Estimated by a model fitted to DFT

polar orthorhombic HfO2, interstitial Be next to interstitial Na by ML-estimated HSE06 → energy gain upon Be_i(-2) + Na_i(+1) → Be_i–Na_i(-1) 0.83 eV
α-quartz SiO2, C in place of one Si atom next to Fe substituting for Si by ML-HSE06 → binding energy in the neutral charge state 0.69 eV
3C-SiC, nearest-neighbour pair of Mg substituting for Si and a single B atom replacing Si by surrogate HSE06 → pair binding energy (B_Si(0) + Mg_Si(0) → B_Si–Mg_Si(0)) 0.83 eV
zinc-blende SiGe (F-43m), Al_Ge substitutional defect with an interstitial Mn atom as its nearest neighbour, an ordered alloy by estimated HSE06 → pair binding energy for a Fermi level at the valence band's top 0.99 eV
wurtzite AlN, interstitial nickel beside an extra, interstitial potassium atom by surrogate HSE06 → binding energy (positive if they attract) (K_i(+1) + Ni_i(+1) → K_i–Ni_i(+2)) -0.37 eV
GaN, -2 state of vacancy-assisted Ni on Ga sites (with V_Ga), wurtzite by surrogate r2SCAN → diffusion barrier 2.25 eV
α-Al2O3, Fe on the Al sublattice and Ca occupying one Al site on neighbouring sites by ML-predicted HSE06 → binding energy (positive if they attract) (Ca_Al(+1) + Fe_Al(+1) → Ca_Al–Fe_Al(+2)) 0.47 eV
zinc-blende AlAs (F-43m), Br_As substitution next to substitutional zinc on the aluminum sublattice by surrogate HSE06 → binding energy for E_F pinned at mid-gap 1.1 eV
Ga2O3, N_O + V_O complex in charge state +3, β-phase by estimated HSE06 → migration enthalpy 2.03 eV
zinc-blende GaAs (F-43m, #216), complex formed by a copper interstitial and a vanadium interstitial by estimated hybrid DFT (HSE06) (remark: shallow levels aren't counted) → trap level Et − Ev (3+/2+) 0.06 eV
diamond cubic elemental silicon (Fd$\bar{3}$m, #227), complex formed by substitutional P and a vanadium interstitial defect by estimated hybrid DFT (HSE06) → complex binding energy for P$_{Si}$ (q = +1) + vanadium$_{i}$ (q = 0) + e⁻ → (P$_{Si}$-vanadium$_{i}$) (q = 0) (energy cost of separating the pair) 0.51 eV
wurtzite BeO, complex of scandium substituting for beryllium and a Cr_i interstitial by ML-HSE06 → binding energy (positive if they attract) (Sc_Be(-1) + Cr_i(-2) → Sc_Be–Cr_i(-3)) 1.07 eV
zinc-blende ZnS, +2 state of Ru_i by ML-r2SCAN → long-range migration barrier 1.31 eV
baddeleyite (ZrO2), one Ba atom in place of a host Zr atom paired with substitutional Zn on the Zr site at nearest-neighbour distance by ML-predicted HSE06 → binding energy when E_F lies at mid-gap -0.15 eV
beta-Si3N4 (P63/m), Nb on Si's site next to interstitial Na by ML-predicted HSE06 → binding energy (positive if they attract) (Fermi level at mid-gap) 0.08 eV
Cu2O (Pn-3m), Hf replacing a Cu atom paired with a Lu atom occupying a Cu site by surrogate HSE06 → binding energy (Fermi level at mid-gap) -0.18 eV
rutile GeO2 (P42/mnm), In atom occupying a Ge site next to La substituting for Ge by ML-HSE06 → binding energy (positive if they attract) (In_Ge(-1) + La_Ge(-1) → In_Ge–La_Ge(-2)) -0.39 eV
HfZrO4 (Pc), complex of Ge substituting for Hf and Ga at a site normally held by O at nearest-neighbour separation, an ordered alloy by ML-predicted HSE06 (remark: shallow levels aren't counted) → position of the +5/+3 level above the VBM 1.95 eV
hafnon, HfSiO4, single As atom replacing Hf next to the Ag_Si substitutional defect by ML-estimated HSE06 → energy released by the reaction Ag_Si(-3) + As_Hf(-3) → Ag_Si–As_Hf(-6) -1.88 eV
germanium, Na substituting Ge and migrating via a Ge vacancy carrying total charge +1 by ML-predicted r2SCAN → migration barrier 1.55 eV
crystalline InGaZnO4, with Ga and Zn ordered in rows, nearest-neighbor pair of a missing gallium atom and scandium on the gallium site by ML-HSE06 → binding energy of the neutral pair 0.22 eV